Calculated results with some random noise added

formula, symmetry, case, functional, remark, result
C, Fd-3m, Mg occupying one C site as a nearest neighbour of Si at a site normally held by C, approximate HSE06, -, binding energy (positive if they attract) (Mg_C(-2) + Si_C(0) → Mg_C–Si_C(-2)) -1.88 eV
wurtzite GaN, -, first-neighbour pair formed by one H atom in an interstitial position and the H interstitial, approximate HSE06, -, energy gain upon H_i(+1) + H_i(+1) → H_i–H_i(+2) -0.32 eV
monoclinic HfO2, -, F at a site normally held by O in the first coordination shell of Ca occupying one Hf site, approximate HSE06, -, binding energy of the complex formed via Ca_Hf(-2) + F_O(+1) → Ca_Hf–F_O(-1) 0.75 eV
wurtzite AlN, P63mc, V_Al vacancy beside Ge substituting for Al, approximate HSE06, v_Al can rearrange into a lower defect, complex binding energy for total charge -1 1.32 eV
diamond cubic Si, -, Pt-on-Si substitution and the N-on-Si substitution side by side, approximate HSE06, N_Si–Pt_Si(-1) has rearranged away from the named sites, binding energy of the -1 complex 1.93 eV
HfZrO4, Pc, "yttrium on the hafnium site beside an Y_Hf substitution, an ordered alloy", approximate HSE06, the host may rearrange around Y_Hf–Y_Hf(+2); the host may rearrange around Y_Hf(+1), binding energy evaluated at the host's own trapped hole's level 0.02 eV
β-Ga2O3, C2/m, Zn_Ga-Li_i pair, approximate HSE06, -, energy released by the reaction Zn_Ga(+1) + Li_i(+1) → Zn_Ga–Li_i(+2) 0.03 eV
α-Al2O3, R-3c, Cl in place of one O atom next to Ga on the Al site, approximate HSE06, -, binding energy of the pair in charge state +2 -0.12 eV
alpha-quartz SiO2, P3221, complex of an Al atom occupying a Si site and interstitial Li, approximate HSE06, -, defect-pair binding energy for Al_Si(0) + Li_i(+1) → Al_Si–Li_i(+1) 0.47 eV
monoclinic ZrO2, -, nearest-neighbour configuration of Cl on the O sublattice and Ca on the Zr sublattice, approximate HSE06, -, energy gain upon Ca_Zr(-2) + Cl_O(+1) → Ca_Zr–Cl_O(-1) 1.08 eV
4H-SiC, -, As on Si's site next to Ti on Si's site, approximate HSE06, -, charge-conserving binding energy for As_Si(+1) + Ti_Si(-1) → As_Si–Ti_Si(0) 0.24 eV
bixbyite Y2O3, -, Si on Y's site next to Si on Y's site, approximate HSE06, the host may rearrange around Si_Y–Si_Y(+4), energy released by the reaction Si_Y(+2) + Si_Y(+2) → Si_Y–Si_Y(+4) 0.36 eV